Surrogate-model predictions

- Sn(100)/PaIr$_{3}$(111) stack: ML-r2SCAN+rVV10 work of separation 2.91 J/m²
- YP(100)/NiSi(001) stack: ML-r2SCAN+rVV10 work of separation 1.67 J/m²
- Zr(10$\bar{1}$1)/ZrSi$_{2}$(010) stack: ML-r2SCAN+rVV10 work of separation 4.52 J/m²
- ScRh$_{3}$(111)/Nb$_{2}$O$_{5}$(100) stack: ML-r2SCAN+rVV10 (remark: this method failed a lab check: work of separation) work of separation 1.89 J/m²
- WC(10$\bar{1}$1)/AlB$_{2}$(10$\bar{1}$2) stack: ML-r2SCAN+rVV10 work of separation 3.87 J/m²
- FeRh(100)/rhombohedral Ga$_{2}$O$_{3}$(0001) stack: ML-r2SCAN+rVV10 (remark: this method failed a lab check: work of separation) work of separation 2.65 J/m²
- P42/mnm RuO2(100) on I-43d Bi4Ge3O12(110): ML-r2SCAN+rVV10 (remark: this method failed a lab check: work of separation) work of separation 1.2 J/m²
- Pt(111)/BiSe$_{2}$(100) stack: ML-r2SCAN+rVV10 (remark: this method failed a lab check: work of separation) work of separation 2.32 J/m²
- TbHg(100)/cubic C(110) stack: ML-r2SCAN+rVV10 (remark: this method failed a lab check: work of separation) work of separation 4.39 J/m²
- Bi$_{2}$Ir$_{2}$O$_{7}$(111)/Sb$_{2}$TeSe$_{2}$(0001) stack: ML-r2SCAN+rVV10 (remark: this method failed a lab check: work of separation) work of separation 0.67 J/m²
- NbAu$_{2}$(10$\bar{1}$1)/W$_{5}$Si$_{3}$(101) stack: ML-r2SCAN+rVV10 work of separation 3.43 J/m²
- hexagonal C(0001)/CoSn$_{2}$(101) stack: ML-r2SCAN+rVV10 work of separation 0.25 J/m²
- Pt(100)/MnTiO$_{3}$(0001) stack: ML-r2SCAN+rVV10 (remark: this method failed a lab check: work of separation) work of separation 1.32 J/m²
- HfRu(110)/CrO$_{2}$(100) stack: ML-r2SCAN+rVV10 work of separation 3.18 J/m²
- LaB$_{6}$(111)/LaCu$_{2}$(0001) stack: ML-r2SCAN+rVV10 work of separation 2.09 J/m²
- trigonal La$_{2}$O$_{3}$(01$\bar{1}$1)/CaGeN$_{2}$(110) stack: ML-r2SCAN+rVV10 work of separation 1.38 J/m²
- LaMg(100)/Pt$_{5}$Se$_{4}$(001) stack: ML-r2SCAN+rVV10 work of separation 2.84 J/m²
- Pm-3m TmAu(100) on Fd-3m LaNi2(100): ML-r2SCAN+rVV10 work of separation 2.91 J/m²
- HfO$_{2}$(010) [Pbca]/CaSb$_{2}$O$_{6}$(10$\bar{1}$2) stack: ML-r2SCAN+rVV10 work of separation 1.74 J/m²
- Ta$_{5}$N$_{6}$(0001)/NaI(110) stack: ML-r2SCAN+rVV10 (remark: this method failed a lab check: work of separation) work of separation 0.95 J/m²
- GaSb(110)/SrBi$_{2}$O$_{4}$(100) stack: ML-r2SCAN+rVV10 work of separation 0.44 J/m²
- Ir(100)/Ba$_{3}$P$_{4}$(110) stack: ML-r2SCAN+rVV10 (remark: this method failed a lab check: work of separation) work of separation 2.92 J/m²
- hexagonal C(0001)/ZrS$_{3}$(001) stack: ML-r2SCAN+rVV10 (remark: this method failed a lab check: work of separation) work of separation 0.27 J/m²
- P6/mmm LaZn5(0001) on Fm-3m ZrB12(111): ML-r2SCAN+rVV10 work of separation 4.13 J/m²